Task: estimate the ML-r²SCAN+rVV10 result for Rh(111) on Ta-terminated TaN(10−11) (tungsten carbide structure) (remark: this method failed a lab check).
Answer: contact angle θ 15 degrees

Q: What does ML-DFT (r2SCAN) give for Y3Co8Sn4 [P63mc]?
A: The longitudinal sound velocity is 4.70 km/s.

Q: What does ML-DFT (r2SCAN) give for Ti2MnCoRh2Ta2 [P-4m2, tetragonal]?
A: The ε2^inter(1.5 eV) is 22.9.

Q: What does ML-DFT (r2SCAN) give for Hf18In4Ni5Sn6Ru12 [P-3m1, trigonal]?
A: The ε2^inter(0.75 eV) is 34.3.

Task: estimate the ML-r²SCAN+U result for Ba2MgAu6O12 [R-3].
Answer: average sound velocity 2.09 km/s

Q: What does ML-r²SCAN+rVV10 give for Ga(010) on Li2CO3(001) (zabuyelite type)?
A: The vertical distance across the interface is 3.07 Å.

Task: estimate the ML-DFT (r2SCAN) result for Au6InTe [I4/mmm, tetragonal].
Answer: ε2^inter(2 eV) 19.8

Q: What does ML-DFT (r2SCAN) give for TiCr2Mn [F-43m]?
A: The Curie-Weiss temperature θCW is -2560 K.